Approximate values: calculated results with some random noise added.

Density functional theory with approximate r2SCAN puts the lowest energy found relative to the nearest pair (charge +3, 4.49 Å apart) for the Hf_Y-Vac_O complex in cubic yttria (Ia-3) at about -0.04 eV.
With approximate HSE06, the migration barrier (in all three dimensions) for interstitial Cr diffusion in zinc telluride (q=0, unpaired electrons: 4) (remark: The search reached its limit of time before it had tried every likely hop, so a lower path is likelier than usual; In r2SCAN, at the highest saddle, a mostly filled level lies 0.15 eV above the host's conduction edge, so with that method's gap the defect may not hold this charge there; The lowest form's or the saddle's largest moves, in the smaller cell and then in HSE06, add up to over 0.8 Å, so HSE06's value is less sure) is 0.7 eV.
Approximate r2SCAN upper bound on the migration barrier (in all three dimensions) for interstitial Li diffusion in monoclinic hafnia (P2_1/c, q=+1): 2.6 eV.
Modelling the sodium interstitial defect at the interface formed by Si0.5Ge0.5 on the (001) face of germanium (1.55 × 10¹⁴ atoms per square centimeter) (remark: the alloy is an ordered stand-in) with approximate HSE06, one finds that the partition energy (inside Si0.5Ge0.5 less inside Ge) is about -0.1 eV.
The approximate r2SCAN+rVV10 with HSE06 band edges result for the hole barrier from the lower sheet into the upper of a vertical MoxW1−xS2 (x = 0.25)/HfSeS heterostructure of monolayers (remark: this method failed a lab check: barrier for holes) is about -0.16 eV.
For the C_Si-C_Si complex in β-silicon nitride, the lowest energy found relative to the nearest pair (charge 0, 3.89 Å apart) at the approximate r2SCAN level of theory is -0.1 eV.
In the case of the InAs1−xSbx (x = 0.375)–In0.0625Al0.25Ga0.6875Sb heterointerface, coherently strained to (001)-oriented GaSb (remark: a layer has next to no gap), the hole barrier from the first layer into the second from approximate HSE06 with spin–orbit coupling is -0.2 eV.
For Vac_Pt-mediated Co_Pt diffusion in platinum (remark: In r2SCAN the guest polarises the host, so that the supercell has 24 Bohr magnetons at the lowest form, and 20 at the saddle; The program warned of saddle_point at the lowest form or on the highest hop, so an electronic state may not be the lowest), the solute-vacancy binding energy (positive if they attract) expected from approximate r2SCAN is 0.03 eV.
According to approximate HSE06, the binding energy (positive if they attract) (between neutral defects) for the F_O-La_Hf complex in monoclinic hafnia equals 5.48 eV.
